ML estimates for real and hypothetical materials

ML-r²SCAN run on Ga9Ge2SiBiN5 (C2), (100) surface finished: E_ads of CH3 (r2SCAN) = 0.15 eV
ML-RPBE run on ordered CdSe0.75S0.25 (P-1), (001) surface finished: ΔE_N (RPBE) = 2.69 eV
ML-r²SCAN run on Sc2Nb10Si4Ge3 (Pm), (011) surface finished: DFT-r2SCAN adsorption energy of atomic sulfur = -3.43 eV
ML-RPBE run on BaWO4 (Cmcm), (001) surface finished: ΔE_N (RPBE) = 2.98 eV
an ML model of the study of adsorption in HSE06+D4 (starting from r2SCAN's structures) run on CrCd4SbSe3S3 (P21/m), (20-1) surface finished: HSE06-D4 adsorption energy of CO = -0.59 eV
an ML model of the study of adsorption in HSE06+D4 (starting from r2SCAN+rVV10's structures) run on K2Au (Fm-3m), (211) surface finished: HSE06-D4 adsorption energy of CO = -0.64 eV
ML-r²SCAN run on Li15Ge4 (I-42d), (211) surface finished: E_ads of NH3 (r2SCAN) = -0.97 eV
ML-RPBE run on Ni9W4B (P63/mmc), (10-10) surface finished: ΔE_H (RPBE) = -0.73 eV
ML-RPBE run on CdIn4P4S (R3m), (11-20) surface finished: adsorption energy of CH3 calculated with the RPBE functional = 1.02 eV
ML-r²SCAN run on Zr4O2N3 (P63/mmc), (10-10) surface finished: DFT-r2SCAN adsorption energy of atomic sulfur = -2.77 eV
an ML model of the study of adsorption in HSE06+D4 (starting from r2SCAN's structures) run on Zr3Ti5Al2Sn3C3 (Pnma), (210) surface finished: E_ads(F) from HSE06+D4 = -2.61 eV
ML-RPBE run on Sm2ZrS5 (Pnma), (110) surface finished: ΔE_O (RPBE) = 0.81 eV
an ML model of the study of adsorption in HSE06+D4 (starting from r2SCAN's structures) run on SrMg5Ta2 (Immm), (013) surface finished: E_ads(S) from HSE06+D4 = -3.07 eV
an ML model of the study of adsorption in HSE06+D4 (starting from r2SCAN+rVV10's structures) run on Ti7PN8 (Fm-3m), (100) surface finished: E_ads(H) from HSE06+D4 = -0.84 eV
ML-r²SCAN run on CaInBiO4 (R3m), (11-20) surface finished: DFT-r2SCAN adsorption energy of atomic nitrogen = 2.10 eV
ML-r²SCAN run on Li2Dy3Y9At2F6 (C2/m), (401) surface finished: E_ads of OH (r2SCAN) = -2.46 eV